Properties predicted by machine learning for known or invented materials.

## SiTe2(0001) [P-3m1] on top of Sr3GaN3(0001) [P63/m]
ML-r2SCAN+rVV10 with HSE06 band edges results
remark: this method failed a lab check
electron barrier: 0.75 eV

## NiCrH(101) surface (space group #21)
ML-PBEsol results
surface energy: 2.14 J/m²

## amorphous N71Sc13Si11Zr5 oxide
ML-r2SCAN+rVV10 results
remark: a learned potential made the glass
Young's modulus: 45.5 GPa

## InxGa1−xAs (x = 0.9375)–In0.25Ga0.75As0.5Sb0.5 heterointerface (substrate: InP(001))
ML-HSE06 + spin-orbit coupling results
remark: this method failed a lab check
electron barrier from the first layer into the second: 0.53 eV